# Estimates from a network trained on simulations for real and hypothetical materials (not simulated directly)

Zn(10-10)/monolayer α-In₂Se₃ (tetrahedral In down) by ML-r2SCAN+rVV10 => unrelaxed work of adhesion 0.3 J/m²